Estimated by a model fitted to DFT

Formula & Theory & Remark & Work of separation [J/m²] \\
\hline
cubic PrPt$_{2}$(111)/hexagonal BN(0001) stack & surrogate r2SCAN+rVV10 & this method failed a lab check: work of separation & 0.65 \\
cubic TiRu(110)/cubic Sc$_{3}$InN(111) stack & surrogate r2SCAN+rVV10 & - & 3.7 \\
tetragonal RuO$_{2}$(100)/rhombohedral RbHoSe$_{2}$(10-14) stack & surrogate r2SCAN+rVV10 & this method failed a lab check: work of separation & 0.96 \\
Cmcm ScGe(010) on Pna21 CdP2(010) & surrogate r2SCAN+rVV10 & this method failed a lab check: work of separation & 1.12 \\
hexagonal Tc(0001)/orthorhombic CuSe$_{2}$(001) stack & surrogate r2SCAN+rVV10 & - & 3.27 \\
R-3m RbTmS2(0001) on P21/m PbTi3O7(001) & surrogate r2SCAN+rVV10 & - & 0.71 \\
trigonal TiSe$_{2}$(0001)/cubic Cr$_{3}$Si(111) stack & surrogate r2SCAN+rVV10 & - & 2.4 \\
cubic Li(100)/tetragonal HfSiS(001) stack & surrogate r2SCAN+rVV10 & - & 1.13 \\
hexagonal Mg(10-10)/tetragonal CaWO$_{4}$(101) stack & surrogate r2SCAN+rVV10 & this method failed a lab check: work of separation & 0.66 \\
rhombohedral SrCN$_{2}$(01-12)/tetragonal SrAu$_{2}$O$_{4}$(110) stack & surrogate r2SCAN+rVV10 & - & 1.28 \\
cubic CuAu$_{3}$(110)/rhombohedral B$_{13}$C$_{2}$(01-12) stack & surrogate r2SCAN+rVV10 & - & 2.86 \\
cubic LaMg(100)/cubic ScN(100) stack & surrogate r2SCAN+rVV10 & this method failed a lab check: work of separation & 1.12 \\
orthorhombic HfTe$_{5}$(010)/hexagonal CdS(0001)B stack & surrogate r2SCAN+rVV10 & this method failed a lab check: work of separation & 0.32 \\
hexagonal Nb$_{3}$Se$_{4}$(10-10)/cubic InP(110) stack & surrogate r2SCAN+rVV10 & this method failed a lab check: work of separation & 1.01 \\
R-3m PdCoO2(01-12) on I4/mmm OsAl2(101) & surrogate r2SCAN+rVV10 & this method failed a lab check: work of separation & 2.65 \\
orthorhombic Ni$_{3}$B(001)/tetragonal Mo$_{5}$Si$_{3}$(100) stack & surrogate r2SCAN+rVV10 & - & 5.09 \\